Learned estimates of DFT results for known or invented materials:

[an ML model of a dielectric-dependent hybrid + SOC] junction between KSbO3 and AgSbO3, pseudomorphic on KTaO3(001) (remark: this method failed a lab check): valence band offset Ev(KSbO3) − Ev(AgSbO3) = -0.87 eV
[an ML model of a dielectric-dependent hybrid + SOC] PbZr0.25Ti0.75O3/KNbO3 on BaHf0.25Ti0.75O3(001) (remark: this method failed a lab check): valence band offset Ev(PbZr0.25Ti0.75O3) − Ev(KNbO3) = 0.73 eV
[an ML model of a dielectric-dependent hybrid + SOC] junction between LaxY1−xScO3 (x = 0.5) and BiScO3, pseudomorphic on La0.5Y0.5ScO3(001) (remark: this method failed a lab check): valence band offset Ev(La0.5Y0.5ScO3) − Ev(BiScO3) = -0.94 eV
[an ML model of a dielectric-dependent hybrid + SOC] La0.5Y0.5Al0.5In0.5O3/LaScO3 on NdGaO3(001) (remark: this method failed a lab check): valence band offset Ev(La0.5Y0.5Al0.5In0.5O3) − Ev(LaScO3) = -0.30 eV